According to ML-r2SCAN meta-GGA, FeCu4Zn (F-43m, cubic) has a formation energy of 0.1 eV per atom.
According to ML-r2SCAN meta-GGA, MgOs2S6 (C2/m) has a formation energy of -0.6 eV per atom.